compound	space group	theory	minimum principal-axis bare plasma energy ħω_p,min [eV]
Ga12NiCa2	P4/mmm	ML-r²SCAN	2.8
Co9Mn3Ce2Ge	P6/mmm	ML-r²SCAN	2.4
SrCu6Mg2	P4/mmm	ML-r²SCAN	5.2
AgSi2	P6222	ML-r²SCAN	3.3
Ga8Fe3Tm3	Immm	ML-r²SCAN	2.2
Rh2Ir3Cu	I4/mmm	ML-r²SCAN	4.8
Al4Cu2Rh2La3	Immm	ML-r²SCAN	2.7
Ni9WSc2	P4/mmm	ML-r²SCAN	1.7
Ga4Zn9SmSi	C2/c	ML-r²SCAN	4.2
Co4Pd2Ca2Ge	I4/mmm	ML-r²SCAN	2.7
Pd8AgY3Ca24	P-31m	ML-r²SCAN	2.0
AuLa4GeC2	P-6m2	ML-r²SCAN	1.1